Approximate values: calculated results with some random noise added.

The approximate hybrid DFT (HSE06) functional places the transition level (2+/-) below Ec for a complex of a nitrogen-for-oxygen substitution and a silicon-for-zirconium substitution in monoclinic ZrO₂ at 2.80 eV.
We consider a complex of a nitrogen-for-oxygen substitution and a silicon-for-hafnium substitution in ordered Hf₀.₅Zr₀.₅O₂ (Pc, modeled as an ordered alloy), for which the approximate hybrid DFT (HSE06) triple donor level (3+/2+) below Ec is 3.32 eV.
As for Al on Si's site next to C on N's site in β-Si3N4 (P63/m), the double acceptor level (-/2-) below Ec with approximate hybrid DFT (HSE06) comes out at 2.57 eV.
With exchange and correlation described by approximate hybrid DFT (HSE06), the double acceptor level (-/2-) below Ec for a complex of a carbon-for-arsenic substitution and an arsenic vacancy defect in cubic BAs (remark: C_As–v_As(-1) can rearrange into a lower defect; C_As–v_As(-2) can rearrange into a lower defect; at or just beyond a band edge in HSE06) is about 0.13 eV.
In the case of a complex of a rhenium-for-tungsten substitution and a tungsten vacancy defect in 2H-WSe₂ (remark: at or just beyond a band edge in HSE06), the donor level (+/0) below Ec from approximate hybrid DFT (HSE06) is about 1.0 eV.
The approximate hybrid DFT (HSE06) result for the double donor level (2+/+) below Ec of Be on Al's site next to Ca on Al's site in wurtzite AlN (P63mc) (remark: the host may rearrange around Be_Al–Ca_Al(+2); the host may rearrange around Be_Al–Ca_Al(+1)) is 5.59 eV.
For the transition level (3+/+) below Ec for N on O's site next to interstitial F in bixbyite In2O3 (Ia-3) (remark: N_O–F_i(+3) can rearrange into a lower defect; N_O–F_i(+3) is lower with its parts further apart; N_O–F_i(+1) can rearrange into a lower defect; the host may rearrange around N_O–F_i(+1); N_O–F_i can rearrange into a lower defect), the approximate hybrid DFT (HSE06) value is 1.84 eV.
The approximate hybrid DFT (HSE06) value of the transition level (+/-) below Ec for In on Ga's site next to a vacancy of As in zinc-blende GaAs (F-43m) is 0.68 eV.
